Task: estimate the ML-r2SCAN result for the (110) face of O6ReSbSn in P2_1/c, monoclinic.
Answer: ionisation energy 6.10 eV

Q: What does ML-r2SCAN give for the (010) face of Bi2Cs3O12P3 in Cc, monoclinic?
A: The ionisation energy is 5.40 eV.